Surrogate-model predictions

{"compound": "delafossite PtCoO₂(011̄2) on cubic GeTe(110)", "method": "ML-estimated r²SCAN+rVV10", "remark": "this method failed a lab check: work of separation", "work of interfacial separation [J/m2]": 1.1}
{"compound": "film of Ta(110) on SiC(112̄0) (4H structure)", "method": "ML-estimated r²SCAN+rVV10", "remark": "this method failed its lab check", "work of separation (WoS) [J/m2]": 4.2}
{"compound": "orthorhombic Nb₂B₃(010) on tetragonal Cs₂HgO₂(001)", "method": "ML-estimated r²SCAN+rVV10", "remark": "this method failed a lab check: work of separation", "work of interfacial separation [J/m2]": 0.4}
{"compound": "monoclinic Ta₂O₅(100) on rhombohedral NaBiO₃(0001)", "method": "ML-estimated r²SCAN+rVV10", "work of interfacial separation [J/m2]": 0.4}
{"compound": "hexagonal Hf₂S(0001) on cubic YZn(100)", "method": "ML-estimated r²SCAN+rVV10", "work of interfacial separation [J/m2]": 3.2}
{"compound": "Pm-3m SrTl(111) on Fm-3m Rh(111)", "method": "ML-estimated r²SCAN+rVV10", "work of interfacial separation [J/m2]": 2.8}
{"compound": "hexagonal AlB₂(0001) on hexagonal Ru₂B₃(101̄1)", "method": "ML-estimated r²SCAN+rVV10", "work of interfacial separation [J/m2]": 4}
{"compound": "CsCl-type TmTl(110) on hexagonal TaSi₂(101̄0)", "method": "ML-estimated r²SCAN+rVV10", "work of interfacial separation [J/m2]": 2.7}
{"compound": "Cmcm BaCu4S3(011) on I4/mmm Th2N2Te(103)", "method": "ML-estimated r²SCAN+rVV10", "work of interfacial separation [J/m2]": 1.2}
{"compound": "Ga(010) on MgF2(101) (rutile structure)", "method": "ML-estimated r²SCAN+rVV10", "remark": "this method failed a lab check: a work of adhesion's change between two substrates", "work of separation (WoS) [J/m2]": 0.4}
{"compound": "film of Pt(001) on MgTiO₃(101̄4) (ilmenite type)", "method": "ML-estimated r²SCAN+rVV10", "remark": "this method failed a lab check: a work of adhesion's change between two substrates", "work of separation (WoS) [J/m2]": 1.2}
{"compound": "Fm-3m LaMg3(100) on Pnma Sr2Sn(100)", "method": "ML-estimated r²SCAN+rVV10", "remark": "this method failed a lab check: work of separation", "work of interfacial separation [J/m2]": 1.1}
{"compound": "tetragonal NbAs(101) on bcc W(100)", "method": "ML-estimated r²SCAN+rVV10", "work of interfacial separation [J/m2]": 4.3}
{"compound": "orthorhombic Ag₃PSe₄(010) on rhombohedral RbErS₂(0001)", "method": "ML-estimated r²SCAN+rVV10", "work of interfacial separation [J/m2]": 0.3}
{"compound": "P63/mmc Re(10-11) on P63/mmc Ti3Al(0001)", "method": "ML-estimated r²SCAN+rVV10", "work of interfacial separation [J/m2]": 5.8}
{"compound": "hexagonal WC(101̄0) on trigonal La₂O₂S(011̄1)", "method": "ML-estimated r²SCAN+rVV10", "remark": "this method failed a lab check: work of separation", "work of interfacial separation [J/m2]": 1.2}
{"compound": "hexagonal WN(101̄2) on tetragonal Ti₄O₅(001)", "method": "ML-estimated r²SCAN+rVV10", "work of interfacial separation [J/m2]": 3.7}
{"compound": "Fm-3m YB12(100) on Cm AlGa3N4(010) [wurtzite (11-20)]", "method": "ML-estimated r²SCAN+rVV10", "remark": "this method failed a lab check: work of separation", "work of interfacial separation [J/m2]": 3.4}
{"compound": "tetragonal Zr₅Te₄(100) on fergusonite GdNbO₄(010)", "method": "ML-estimated r²SCAN+rVV10", "remark": "this method failed a lab check: work of separation", "work of interfacial separation [J/m2]": 0.7}
{"compound": "tetragonal CaMoO₄(001) on cubic CsPbF₃(100)", "method": "ML-estimated r²SCAN+rVV10", "work of interfacial separation [J/m2]": 0.4}
{"compound": "hexagonal Nb₂AlC(0001) on cubic Li₃Sb(111)", "method": "ML-estimated r²SCAN+rVV10", "remark": "this method failed a lab check: work of separation", "work of interfacial separation [J/m2]": 1.7}
{"compound": "tetragonal NbTe₄(100) on TiSi2-type RuAl₂(111)", "method": "ML-estimated r²SCAN+rVV10", "remark": "this method failed a lab check: work of separation", "work of interfacial separation [J/m2]": 1.2}
{"compound": "P-3m1 Ta2C(0001) on Pnma NiSi(011)", "method": "ML-estimated r²SCAN+rVV10", "work of interfacial separation [J/m2]": 4.9}
{"compound": "P42/mnm MoO2(001) on Cmcm CaTi2O4(001)", "method": "ML-estimated r²SCAN+rVV10", "work of interfacial separation [J/m2]": 1.7}
{"compound": "film of Nb(110) on TiB(101) (FeB type)", "method": "ML-estimated r²SCAN+rVV10", "remark": "this method has passed no lab check, and failed one on pairs that react", "work of separation (WoS) [J/m2]": 5.2}
{"compound": "C2/m TiO(20-1) on C2/m Ni3Sn4(001)", "method": "ML-estimated r²SCAN+rVV10", "work of interfacial separation [J/m2]": 2.5}
{"compound": "hexagonal Co(101̄1) on cubic CdSe(110)", "method": "ML-estimated r²SCAN+rVV10", "remark": "this method failed a lab check: work of separation", "work of interfacial separation [J/m2]": 1.5}
{"compound": "cubic CoAl(110) on cubic SiGe(110)", "method": "ML-estimated r²SCAN+rVV10", "remark": "this method failed a lab check: work of separation", "work of interfacial separation [J/m2]": 3}
{"compound": "tetragonal WSi₂(101) on rhombohedral NaTmS₂(101̄4)", "method": "ML-estimated r²SCAN+rVV10", "remark": "this method failed a lab check: work of separation", "work of interfacial separation [J/m2]": 1}
{"compound": "Pm-3m TlCl(100) on Pnma YScO3(100)", "method": "ML-estimated r²SCAN+rVV10", "work of interfacial separation [J/m2]": 0.4}
{"compound": "hexagonal SrPd₅(101̄0) on WC-type MoP(101̄1)", "method": "ML-estimated r²SCAN+rVV10", "work of interfacial separation [J/m2]": 3.5}
{"compound": "P21/c Bi2O3(10-1) on I4/mmm Ba2ZrO4(110)", "method": "ML-estimated r²SCAN+rVV10", "work of interfacial separation [J/m2]": 0.5}